Estimates for ideal, clean interfaces

| formula | functional | remark | work of separation [J/m²] |
|---|---|---|---|
| cubic RuAl(100) deposited on tetragonal SrHCl(001) | ML-estimated r2SCAN+rVV10 | this method failed a lab check: work of separation | 1.06 |
| chalcopyrite MgGeAs2(001) deposited on triclinic HfZrO4(001) [baddeleyite (001)] | ML-estimated r2SCAN+rVV10 | - | 1.24 |
| P-6m2 WN(0001) on Im-3m Fe(100) | ML-estimated r2SCAN+rVV10 | - | 5.54 |
| P42/mnm TaO2(100) on R-3c Ni3C(01-12) | ML-estimated r2SCAN+rVV10 | - | 1.74 |
| C40 TaGe2(10-10) deposited on cubic BaSnO3(110) | ML-estimated r2SCAN+rVV10 | this method failed a lab check: work of separation | 2.46 |
| Ruddlesden-Popper Ba2ZrS4(001) deposited on orthorhombic Ca2Ge(001) | ML-estimated r2SCAN+rVV10 | - | 0.88 |
| tetragonal Nb5Se4(110) deposited on B20 PdGa(100) | ML-estimated r2SCAN+rVV10 | - | 1.32 |
| Pm-3m LaZn(110) on Fd-3m LaNi2(111) | ML-estimated r2SCAN+rVV10 | - | 1.85 |
| Pm-3m ScRh3(111) on Fm-3m Rh(111) | ML-estimated r2SCAN+rVV10 | - | 5.03 |
| orthorhombic Ni3B(010) deposited on rhombohedral Zr3O(0001) | ML-estimated r2SCAN+rVV10 | - | 5.24 |
| hexagonal Sr(10-11) deposited on orthorhombic CuTe(001) | ML-estimated r2SCAN+rVV10 | - | 1.58 |
| L12 ScRh3(110) deposited on cubic TlBr(110) | ML-estimated r2SCAN+rVV10 | this method failed a lab check: work of separation | 1.65 |
| δ-NbN(100) deposited on perovskite GdScO3(001) | ML-estimated r2SCAN+rVV10 | this method failed a lab check: work of separation | 2.23 |
| Li(110) on W2C(101) (ζ-Fe2N structure) | ML-estimated r2SCAN+rVV10 | this method has passed no lab check, and failed one on pairs that react | 2.58 |
| cubic Sc3InN(111) deposited on monoclinic V2O5(001) | ML-estimated r2SCAN+rVV10 | this method failed a lab check: work of separation | 3.92 |
| tetragonal Fe2B(101) deposited on orthorhombic Sr2PdO3(001) | ML-estimated r2SCAN+rVV10 | this method failed a lab check: work of separation | 1.2 |
| perovskite Ti3AlC(100) deposited on rhombohedral InF3(11-20) | ML-estimated r2SCAN+rVV10 | this method failed a lab check: work of separation | 2.35 |
| Fm-3m Ac(111) on Pm-3m Ca3SnO(110) | ML-estimated r2SCAN+rVV10 | this method failed a lab check: work of separation | 0.98 |
| P-62m CaAgP(0001) on P63mc CdS(10-10) | ML-estimated r2SCAN+rVV10 | - | 1.02 |
| orthorhombic TiSi(110) deposited on orthorhombic Ca2Si(001) | ML-estimated r2SCAN+rVV10 | this method failed a lab check: work of separation | 1.94 |
| rock-salt NaH(100) deposited on tetragonal SrWO4(101) | ML-estimated r2SCAN+rVV10 | - | 0.5 |
| hexagonal AuSn(0001) deposited on cubic LaPd3(111) | ML-estimated r2SCAN+rVV10 | - | 2.28 |
| cubic LiZn(111) deposited on cubic Nb3Pt(111) | ML-estimated r2SCAN+rVV10 | - | 2.98 |
| fcc Ni(110) deposited on tetragonal TaTe4(100) | ML-estimated r2SCAN+rVV10 | - | 2.08 |